* ScMn2Al4 (space group I4/mmm): ML-r2SCAN plasma frequency 2.89 eV
* CoFeScTi (space group F-43m): ML-r2SCAN plasma frequency 3.74 eV
* Ca2Ir3CuSi4 (space group P-4m2): ML-r2SCAN plasma frequency 4.30 eV
* Ba5GeN2 (space group Pm-3m): ML-r²SCAN, from the Fermi surface mean plasma frequency 1.12 eV
* Be2GaMg (space group I-42d): ML-r²SCAN+rVV10 plasma frequency 5.75 eV
* Ni43Au14BeSi (space group P3): ML-r2SCAN plasma frequency 3.87 eV
* PTb4Te3 (space group Cmmm): ML-r2SCAN plasma energy in r2SCAN 3.18 eV
* Ag13Al2Ca3Te15 (space group P2221): ML-r²SCAN+rVV10 plasma frequency 1.60 eV